Surrogate-model predictions

A-La₂O₃, Li_La-Oᵢ / ML-predicted HSE06 (remark: shallow levels aren't counted) / transition level ε(-2/-4) measured from the VBM 2.51 eV
diamond (C), Au_C-V_C / ML-HSE06 (remark: shallow levels aren't counted) / transition level ε(0/-1) measured from the VBM 1.72 eV
β-Si₃N₄ (P6₃/m), Mg_Si-Sn_Si / estimated HSE06 (remark: shallow levels aren't counted) / transition level ε(0/-1) measured from the VBM 0.83 eV
wurtzite GaN (P6₃mc), substitutional oxygen impurity at the nitrogen site paired with vanadium in an interstitial position / surrogate HSE06 (remark: shallow levels aren't counted) / transition level ε(+4/+3) measured from the VBM 0.59 eV
zinc-blende SiGe (F-43m), O on Si's site next to interstitial N, an ordered alloy / surrogate HSE06 (remark: shallow levels aren't counted) / transition level ε(+1/0) measured from the VBM 0.57 eV
4H-SiC, Pt_C-Sc_Si / surrogate HSE06 (remark: shallow levels aren't counted) / transition level ε(+2/+1) measured from the VBM 0.61 eV
rock-salt MgO, C_O-N_O / ML-HSE06 (remark: shallow levels aren't counted) / transition level ε(-1/-2) measured from the VBM 4.53 eV
alpha-CaF₂, Y_Ca-V_Ca / ML-estimated HSE06 (remark: shallow levels aren't counted) / transition level ε(0/-1) measured from the VBM 1.51 eV
monoclinic HfO2 (P21/c), N on O's site next to Sc on Hf's site / ML-HSE06 (remark: shallow levels aren't counted) / transition level ε(+2/+1) measured from the VBM 1.68 eV
alpha-Al₂O₃, Ti_Al-Cᵢ / surrogate HSE06 (remark: shallow levels aren't counted) / transition level ε(+1/0) measured from the VBM 3.93 eV
cubic Sc₂O₃, C_O-C_O / ML-predicted HSE06 (remark: shallow levels aren't counted) / transition level ε(+8/+6) measured from the VBM 0.65 eV
diamond cubic Si, Ge_Si-Mnᵢ / surrogate HSE06 (remark: shallow levels aren't counted) / transition level ε(+2/+1) measured from the VBM 0.34 eV